ML estimates for possibly hypothetical materials:

orthorhombic Sc₃Co₂Ge₃ (No. 63) by ML-r2SCAN -> CIELAB lightness L* 74
orthorhombic ScPtSi (No. 62) by ML-r2SCAN -> CIELAB lightness L* 72
tetragonal Cu₂CoSi (No. 119) by ML-r2SCAN -> CIELAB lightness L* 78
orthorhombic YSc₂Pt₂Ga₃ (No. 38) by ML-r2SCAN -> CIELAB lightness L* 78
orthorhombic Gd₂HfBi₄ (No. 65) by ML-r2SCAN -> CIELAB lightness L* 76
orthorhombic Ba₄Ca₄Mg₈CN (No. 65) by ML-r2SCAN -> CIELAB lightness L* 78
tetragonal Zr₂Co₂PdPt (No. 139) by ML-r2SCAN -> CIELAB lightness L* 78
orthorhombic MnAlZn₄GaCo (No. 16) by ML-r2SCAN -> CIELAB lightness L* 81
monoclinic La₈Ta₂CuS₁₈ (No. 10) by ML-r2SCAN -> CIELAB lightness L* 58
tetragonal V₅Ga₈Ag₄Rh (No. 139) by ML-r2SCAN -> CIELAB lightness L* 78
monoclinic Ca₄Rh₂Pd₅ (No. 10) by ML-r2SCAN -> CIELAB lightness L* 78
tetragonal Ca₂PdAg₈ (No. 123) by ML-r2SCAN -> CIELAB lightness L* 89